Estimated by a model fitted to DFT

Calculations on P$\bar{3}$m1 HfS$_{2}$ (0001) covered by R$\bar{3}$ CaSnO$_{3}$ (0001) with ML-predicted r²SCAN+rVV10 yield a work of separation of 0.39 J/m². With ML-predicted r²SCAN+rVV10, we obtain for F$\bar{4}$3m CuBr (110) covered by P$\bar{6}$m2 TaN (11$\bar{2}$0) (remark: this method failed a lab check: work of separation) a work of separation of 1.75 J/m².